## ScRb12 in I4/mmm, (111) surface
ML-r²SCAN results
WF: 2.1 eV

## a-In8Sb7Se85
ML-r²SCAN results
remark: a learned potential made the glass
static dielectric constant: 14